Output of a DFT surrogate for possibly hypothetical materials (not calculations):

* La3SbO (Pm-3m): ML-r²SCAN+rVV10 shear modulus 31 GPa
* crystalline MoAlC2/a-ZrO2 gate stack: ML-r2SCAN (remark: a learned potential made the glass) unrelaxed work of separation 2.7 J/m²
* AgAlP2S6 (No. 163): ML-r2SCAN shear modulus 17 GPa
* Zr5TiMo12O47Se (P1): ML-r²SCAN+rVV10 hole mass 11 m_e